ML-r2SCAN meta-GGA predicts that Ti6NiSb2 [P-62m] has a bulk resistivity at room temperature of 67 uOhm cm.
ML-GGA-PBEsol gives trigonal Ti4Mn3SiN4 [#143] a bulk resistivity at room temperature of 95 uOhm cm.